Rough figures, taken from calculations and perturbed at random

At the approximate HSE06 hybrid DFT level, a F interstitial defect next to a F interstitial defect in bixbyite In2O3 (remark: F_i–F_i(0) can rearrange into a lower defect; F_i–F_i can rearrange into a lower defect) shows a transition level ε(0/-) measured from the VBM of 0.81 eV. According to approximate HSE06 hybrid DFT, a substitutional C dopant next to a substitutional Pt dopant in c-Si has a binding energy of the complex (C(Si)^{0} + Pt(Si)^{-} -> (C(Si)-Pt(Si))^{-}, positive = bound) of 0.27 eV. According to approximate HSE06 hybrid DFT, a substitutional Mg impurity at the Si site next to a Cu interstitial defect in α-quartz SiO2 (remark: Mg_Si–Cu_i can rearrange into a lower defect; the host may rearrange around Mg_Si(0)) has a binding energy of the complex (Mg(Si)^{0} + Cu(i)^{2+} -> (Mg(Si)-Cu(i))^{2+}, positive = bound) of 1.96 eV. According to approximate HSE06 hybrid DFT, a substitutional N impurity at the O site next to an Al vacancy defect in alpha-Al2O3 [No. 167] (remark: N_O–v_Al(+2) can rearrange into a lower defect; N_O–v_Al can rearrange into a lower defect) has a transition level ε(4+/2+) measured from the VBM of 1.32 eV. At the approximate HSE06 hybrid DFT level, Si on Al's site next to a vacancy of Al in rhombohedral LaAlO3 [R-3c] (remark: the host may rearrange around Si_Al–v_Al(+2); the host may rearrange around v_Al(+1)) shows a binding energy of the complex (Si(Al)^{+} + Vac(Al)^{+} -> (Si(Al)-Vac(Al))^{2+}, positive = bound) of -0.18 eV. According to approximate HSE06 hybrid DFT, Hf migration by the interstitial mechanism in WS2 [P63/mmc] (bulk 2H, charge 0) (remark: In r2SCAN a form with the displaced host atom further from the guest, or the host further rearranged, lies up to 0.2 eV below the lowest compact form; If the spin changes on the way, to 2 unpaired electrons, the barrier in r2SCAN could be as low as 0.64 eV; If the spin changes on the way, to 2 unpaired electrons, the barrier in HSE06 could be as low as 0.69 eV) has a migration energy in the (0 0 1) plane of 0.88 eV. At the approximate HSE06 hybrid DFT level, a substitutional Si impurity at the Ga site next to a substitutional Sn impurity at the Ga site in zinc-blende GaAs shows a binding energy of the complex (E_F at midgap, positive = bound) of -0.06 eV. At the approximate HSE06 hybrid DFT level, Mg on Hf's site next to Ti on Hf's site in monoclinic HfO2 [P21/c] (remark: Mg_Hf–Ti_Hf(-4) may not be converged) shows a binding energy of the complex (Mg(Hf)^{2-} + Ti(Hf)^{2-} -> (Mg(Hf)-Ti(Hf))^{4-}, positive = bound) of -0.99 eV.